GeS2Sn [Cmcm, #63], (010) face | ML-r2SCAN+rVV10 | ionization energy 4.68 eV